# Learned estimates of DFT results for possibly hypothetical materials (not simulated directly)

Ca₃MgPd₄Rh₈C₄ (No. 123); ML-r²SCAN; wavelength (dip in reflectance): 478 nm
Li₂UPuF₈ (No. 82); ML-r²SCAN+U and HSE06; reflectance below the gap: 0.0559
NaYSi2O6 (C2/c); ML-r²SCAN + spin-orbit coupling; valence spin splitting: 0.00 meV
B2 LiBr; ML-r²SCAN+rVV10 and r²SCAN; electron polaron mass: 0.67 m_e